Surrogate-model predictions

ML-estimated HSE06 run on zinc-blende GaSb in F-43m, cubic, complex of a Mg substitutional on Ga and an As substitutional on Ga (Mg_Ga–As_Ga) finished: association energy (As_Ga• + Mg_Ga′ → (As_Ga–Mg_Ga)×, positive if bound) = 0.28 eV
ML-HSE06 run on 2H-MoS2, complex of a Si substitutional on Mo and a Cl substitutional on S (Si_Mo–Cl_S) finished: association energy (neutral defects, positive if bound) = 1.45 eV
ML-HSE06 run on diamond cubic Si, complex of a substitutional Sr atom and a substitutional Pt atom (Sr_Si–Pt_Si) finished: association energy (Pt_Si× + Sr_Si× → (Pt_Si–Sr_Si)×, positive if bound) = 1.77 eV
ML-estimated HSE06 run on c-BN, complex of a Cd substitutional on B and an Al substitutional on B (Cd_B–Al_B) finished: association energy (neutral defects, positive if bound) = 0.04 eV
ML-predicted HSE06 run on 4H-SiC, complex of a N interstitial and an Au substitutional on Si (N_i–Au_Si) finished: association energy (neutral defects, positive if bound) = 1.98 eV
ML-predicted HSE06 run on α-quartz GeO2 in P3121, Cl on O's site next to a vacancy of O finished: association energy (Cl_O× + V_O× → (Cl_O–V_O)×, positive if bound) = 0.54 eV
estimated HSE06 run on zinc-blende AlAs in F-43m, cubic, complex of the Al self-interstitial and a B substitutional on Al (Al_i–B_Al) finished: association energy (n-type limit, EF = Ec, positive if bound) = 0.79 eV
ML-HSE06 run on zinc-blende SiGe in F-43m, P on Ge's site next to interstitial Ni, an ordered alloy finished: association energy (P_Ge• + Ni_i× → (P_Ge–Ni_i)•, positive if bound) = 0.06 eV
estimated HSE06 run on wurtzite AlN in P63mc, hexagonal, complex of a Sn substitutional on Al and an O substitutional on N (Sn_Al–O_N) finished: association energy (O_N• + Sn_Al′ → (O_N–Sn_Al)×, positive if bound) = 2 eV
estimated HSE06 run on alpha-Al2O3, complex of a C substitutional on O and an As substitutional on O (C_O–As_O) finished: association energy (As_O′ + C_O′′ → (As_O–C_O)′′′, positive if bound) = 0.14 eV
ML-HSE06 run on InGaZnO4 in P2/m, Hf on Ga's site next to Sn on Zn's site, an ordered alloy finished: association energy (p-type limit, EF = Ev, positive if bound) = -0.52 eV
ML-predicted HSE06 run on HfO2 in Pca21, Nb on Hf's site next to interstitial C finished: association energy (Nb_Hf• + C_i′′ → (Nb_Hf–C_i)′, positive if bound) = 1.53 eV
surrogate HSE06 run on HfSiO4 in I41/amd, Be on Si's site next to Zn on Hf's site finished: association energy (p-type limit, EF = Ev, positive if bound) = 0.56 eV
ML-HSE06 run on cubic Sc2O3 in Ia-3, cubic, complex of a Zn substitutional on Sc and an As substitutional on Sc (Zn_Sc–As_Sc) finished: association energy (As_Sc′′ + Zn_Sc′ → (As_Sc–Zn_Sc)′′′, positive if bound) = -0.02 eV
estimated HSE06 run on C in Fd-3m, cubic, complex of a substitutional W atom and a substitutional La atom (W_C–La_C) finished: association energy (La_C′ + W_C× → (La_C–W_C)′, positive if bound) = 1.86 eV
ML-predicted HSE06 run on cubic BAs in F-43m, cubic, complex of an As vacancy and an Ag substitutional on B (V_As–Ag_B) finished: association energy (Ag_B′ + V_As′ → (Ag_B–V_As)′′, positive if bound) = 3.05 eV
ML-predicted HSE06 run on α-quartz SiO2, complex of a Li interstitial and a Re substitutional on Si (Li_i–Re_Si) finished: association energy (Re_Si× + Li_i• → (Re_Si–Li_i)•, positive if bound) = 0.32 eV
surrogate HSE06 run on hexagonal La2O3 in P-3m1, Br on O's site next to Hf on La's site finished: association energy (Br_O′ + Hf_La′ → (Br_O–Hf_La)′′, positive if bound) = 0.78 eV
estimated HSE06 run on zinc-blende GaAs in F-43m, cubic, complex of a N substitutional on As and a Cl substitutional on As (N_As–Cl_As) finished: association energy (EF = Ev + Eg/2, positive if bound) = 0.16 eV
ML-estimated HSE06 run on zincite (ZnO), complex of a vanadium interstitial and a Mn interstitial finished: association energy (p-type limit, EF = Ev, positive if bound) = -2.59 eV
surrogate HSE06 run on ZrSiO4 in I41/amd, tetragonal, complex of a Ta substitutional on Si and a N substitutional on O (Ta_Si–N_O) finished: association energy (N_O′ + Ta_Si′ → (N_O–Ta_Si)′′, positive if bound) = -0.12 eV
estimated HSE06 run on beta-Ga2O3 in C2/m, vacancy of O next to interstitial F finished: association energy (n-type limit, EF = Ec, positive if bound) = 0.73 eV
ML-predicted HSE06 run on HfZrO4 in Pc, monoclinic, complex of a Sr substitutional on Hf and a P substitutional on O (Sr_Hf–P_O), ordered alloy finished: association energy (neutral defects, positive if bound) = 3.99 eV
surrogate HSE06 run on monoclinic ZrO2 in P21/c, monoclinic, complex of a Zr vacancy and an As substitutional on O (V_Zr–As_O) finished: association energy (As_O• + V_Zr′′′′ → (As_O–V_Zr)′′′, positive if bound) = 3.02 eV